{"compound": "orthorhombic Mg2ZnSeS2", "space_group": "Cmc21, orthorhombic", "system": "(100)-oriented surface, from the bulk band edges", "method": "ML-HSE06", "electron affinity [eV]": 3.1}
{"compound": "orthorhombic CaInGaS4", "space_group": "Cmcm, orthorhombic", "system": "(001)-oriented surface, from the bulk band edges", "method": "ML-r2SCAN", "electron affinity [eV]": 4.0}
{"compound": "monoclinic Li2Be2O3", "space_group": "C2/c, monoclinic", "system": "(20-1)-oriented surface, from the bulk band edges", "method": "ML-HSE06", "electron affinity [eV]": -1.3}
{"compound": "monoclinic Ba3SrCa2Te6", "space_group": "C2/m, monoclinic", "system": "(100)-oriented surface, from the bulk band edges", "method": "ML-r2SCAN+rVV10", "electron affinity [eV]": 2.8}
{"compound": "monoclinic magnesium pyrophosphate", "space_group": "C2/m, monoclinic", "system": "(11-1)-oriented surface, from the bulk band edges", "method": "ML-r2SCAN", "electron affinity [eV]": 2.5}
{"compound": "hexagonal CaFe2SnS4O7", "space_group": "P-62m, hexagonal", "system": "(30-32)-oriented surface, from the bulk band edges", "method": "ML-HSE06", "electron affinity [eV]": 3.3}
{"compound": "orthorhombic Li2Mo2TeO6", "space_group": "Pna21, orthorhombic", "system": "(100)-oriented surface, from the bulk band edges", "method": "ML-HSE06", "electron affinity [eV]": 3.6}
{"compound": "monoclinic Sr2(O2)F2", "space_group": "C2/m, monoclinic", "system": "(001)-oriented surface, from the bulk band edges", "method": "ML-HSE06", "electron affinity [eV]": 0.7}
{"compound": "AlGaIBrO2", "space_group": "P-1", "system": "(112) surface, from the bulk band edges", "method": "ML-HSE06", "electron affinity [eV]": 3.6}
{"compound": "monoclinic titanium dioxide", "space_group": "P21/c, monoclinic", "system": "(11-1)-oriented surface, from the bulk band edges", "method": "ML-HSE06", "electron affinity [eV]": 4.5}
{"compound": "monoclinic SrSc2Ge2B2TeO10", "space_group": "Cm, monoclinic", "system": "(010)-oriented surface, from the bulk band edges", "method": "ML-r2SCAN", "electron affinity [eV]": 2.7}
{"compound": "monoclinic Y2GaCrO6", "space_group": "P21/c, monoclinic", "system": "(010)-oriented surface, from the bulk band edges", "method": "ML-HSE06", "electron affinity [eV]": 2.1}